Estimates for ideal, clean interfaces

| compound | method | remark | work of separation [J/m²] |
|---|---|---|---|
| Co(0001)/ZnTiO3(10−14) (ilmenite type) | ML-estimated r2SCAN+rVV10 | this method failed a lab check: a work of adhesion's change between two substrates | 1.46 |
| Ti2AlN(0001) grown on NiAl(110) | ML-estimated r2SCAN+rVV10 | - | 4.55 |
| Pnma YF3(010) on Im-3 CoSb3(110) | ML-estimated r2SCAN+rVV10 | - | 0.45 |
| Ba2ZrO4(001) grown on LaN(100) | ML-estimated r2SCAN+rVV10 | - | 0.55 |
| BaNbO3(100) grown on Ni2In3(01-11) | ML-estimated r2SCAN+rVV10 | - | 1.29 |
| ErMg(100) grown on Hf3Te2(001) | ML-estimated r2SCAN+rVV10 | - | 1.68 |
| NiAl(110) grown on SrTiO3(100) | ML-estimated r2SCAN+rVV10 | this method failed a lab check: work of separation | 1.42 |
| Nb3Ge(100) grown on NiAl(110) | ML-estimated r2SCAN+rVV10 | - | 3.29 |
| Cmcm TiSi2(021) on C2/m Y2Si2O7(110) | ML-estimated r2SCAN+rVV10 | this method failed a lab check: work of separation | 0.88 |
| CaAgP(10-10) grown on cubic CdS(111)B | ML-estimated r2SCAN+rVV10 | - | 1.41 |
| Ti2O(0001) grown on YGa2(10-11) | ML-estimated r2SCAN+rVV10 | - | 3.17 |
| Mo(111) grown on Gd3BiO3(20-1) | ML-estimated r2SCAN+rVV10 | this method failed a lab check: work of separation | 2.93 |
| Ta2N(0001) grown on SrMg2Sb2(0001) | ML-estimated r2SCAN+rVV10 | this method failed a lab check: work of separation | 1.97 |
| Au(110) grown on RuB2(100) | ML-estimated r2SCAN+rVV10 | - | 2.98 |
| TiSi2(111) [Fddd] grown on WSi2(001) | ML-estimated r2SCAN+rVV10 | - | 2.8 |
| NdPt2(110) grown on Gd3NbO7(100) | ML-estimated r2SCAN+rVV10 | this method failed a lab check: work of separation | 2.24 |
| WC(10-11) grown on KLaS2(0001) | ML-estimated r2SCAN+rVV10 | this method failed a lab check: work of separation | 0.3 |
| BaAg5(0001) grown on V2AlC(0001) | ML-estimated r2SCAN+rVV10 | - | 3.08 |
| Be(0001)/SrHfO3(001) (orthorhombic perovskite type) | ML-estimated r2SCAN+rVV10 | this method failed a lab check: a work of adhesion's change between two substrates | 1.41 |
| Cr(100) grown on Li3NbO4(100) | ML-estimated r2SCAN+rVV10 | this method failed a lab check: work of separation | 2.19 |
| Ti(0001)/LiTaO3(11−20) (lithium niobate type) | ML-estimated r2SCAN+rVV10 | this method failed a lab check: a work of adhesion's change between two substrates | 3.06 |
| Fe3Al2Si4(021) grown on NbP(001) | ML-estimated r2SCAN+rVV10 | - | 4.03 |
| Ag(001)/B-terminated MoB2(0001) (rhombohedral MoB2 type) | ML-estimated r2SCAN+rVV10 | this method has passed no lab check, and failed one on pairs that react | 2.25 |
| Pm-3m YPd3(111) on I41/amd Sn(100) | ML-estimated r2SCAN+rVV10 | - | 2.28 |